Approximate values from a learned model for known or invented materials:

Within ML-r2SCAN+U and HSE06, double perovskite Sr2FeSbO6 (P21/c) is found to have a static εr of 20.9.

Cd3InSi3P7 (Pmm2) was studied in ML-r2SCAN+rVV10, where its static εr equals 11.7.

K2CdSiTe3S (Cm) was studied in ML-r2SCAN and r2SCAN+rVV10, where its static εr equals 9.3.

FrSr3Ga3H16 (C2/c) was studied in ML-r²SCAN, where its static εr equals 9.0.

CuBe(TeO4)2 (P21/c) was studied in ML-r2SCAN and HSE06, where its static εr equals 9.8.

Within ML-r²SCAN, KTbSe2 (R-3m) is found to have a static εr of 11.7.

Al3Tl3Co2S12 (P-62c) was studied in ML-r2SCAN+U, where its static εr equals 16.3.

Within ML-r²SCAN, AlSi3N5 (P21/c) is found to have a static εr of 7.6.

Within ML-HSE, Sc3GaSbAs3O16 (P4/mmm) is found to have a static εr of 16.0.

Within ML-r²SCAN, V2W4O17 (C2/m) is found to have a static εr of 57.9.

Within ML-r2SCAN and r2SCAN+rVV10, Cd17Br32 (R-3) is found to have a static εr of 10.0.

Rb2ZnSi2O6 (C2221) was studied in ML-r²SCAN, where its static εr equals 7.1.

Si2P5 (Pna21) was studied in ML-r²SCAN, where its static εr equals 10.1.

Within ML-r2SCAN, with HSE06's ε∞, scandium chromite (P21) is found to have a static εr of 15.6.

FeScSe3 (Cmc21) was studied in ML-r²SCAN, where its static εr equals 17.0.

PtSi4P4 (P1) was studied in ML-r²SCAN, where its static εr equals 18.0.